Output of a DFT surrogate (not calculations)

With ML-r2SCAN, we obtain for amorphous Si83Sc17 oxide (remark: a learned potential made the glass) a formation energy of -3.02 eV/atom.
With ML-r²SCAN+rVV10, we obtain for amorphous Nb2O5-SnO2-SiO2 (molar ratio 40.8:40.8:18.3) (remark: a learned potential made the glass) a formation energy of -2.55 eV/atom.
Calculations on a Ti3SiC2(0001)/Nb3Au(100) stack with ML-r²SCAN+rVV10 (remark: this method failed a lab check) yield a work of separation of 4.57 J/m².
Calculations on Fm-3m CaS(100) on I23 Bi12GeO20(100) with ML-r²SCAN+rVV10 with HSE06 band edges yield a valence offset (film less substrate) of 1.07 eV.
Calculations on V3Ti in contact with amorphous SiO2 with ML-r2SCAN (remark: a learned potential made the glass; this method failed a lab check) yield an effective work function of 3.83 eV.
Calculations on a WS2(0001)/Cs2TeCl6(100) stack, fit 2 with ML-r²SCAN+rVV10 (remark: this method failed a lab check) yield a work of separation of 0.18 J/m².
With ML-r²SCAN+rVV10, we obtain for C26H29NO6 (P1) a formation energy of -0.21 eV per atom.
With ML-r²SCAN+rVV10, we obtain for O5Sn3 (P2/m) a mean electron effective mass of 0.48 electron masses.